Estimated by a model fitted to DFT

Calculations on I4/m Ti5Te4(100) on Cmcm TlI(010) with ML-estimated r2SCAN+rVV10 (remark: this method failed a lab check: work of separation) yield a work of separation of 0.25 J/m².
Calculations on cubic Pt(111) on a hexagonal Y5Si3(0001) substrate with ML-estimated r2SCAN+rVV10 yield a work of separation of 4.06 J/m².
Calculations on cubic InTe(110) on an orthorhombic Zn2SnO4(010) [spinel (110)] substrate with ML-estimated r2SCAN+rVV10 (remark: this method failed a lab check: work of separation) yield a work of separation of 1.28 J/m².
With ML-estimated r2SCAN+rVV10, we obtain for TaN(11-20) (P-6m2) on a trigonal Ta2C(01-11) substrate a work of separation of 3.66 J/m².